formula; functional; shortest film–substrate distance [Å]
FeRh(110)/Sb2Te2Se(0001) junction; ML-r2SCAN+rVV10; 2.64
Mo5Si3(101)/Mo(111) junction; ML-r2SCAN+rVV10; 2.43
PdAs2(110)/ferroelectric orthorhombic ZrO2(100) junction; ML-r2SCAN+rVV10; 1.90
Mg(0001)/Mo3Ga(111) junction; ML-r2SCAN+rVV10; 2.68
KBr(100)/Au(111) junction; ML-r2SCAN+rVV10; 2.98
hexagonal GaN(0001)A/SnS(100) junction; ML-r2SCAN+rVV10; 2.04
I-42d CuGaS2(101) on Fdd2 Sr3P4(010); ML-r2SCAN+rVV10; 2.18
P63/mmc CuScO2(11-20) on P42/mnm TiO2(100), fit 2; ML-r2SCAN+rVV10; 1.91
BiOI(001)/Te2O5(001) junction; ML-r2SCAN+rVV10; 3.25
Cu6Sn5(100)/Mg3BN3(10-12) junction; ML-r2SCAN+rVV10; 1.91
R-3m LiPb(01-12) on Fm-3m LiF(100); ML-r2SCAN+rVV10; 2.38
Cu2SiSe3(010)/RbCl(110) junction; ML-r2SCAN+rVV10; 2.13